ML-DFT (r2SCAN) predicts that orthorhombic AgMg<sub>3</sub>La<sub>2</sub> [Pmm2, #25] has an interband ε2 (3 eV) of 6.19.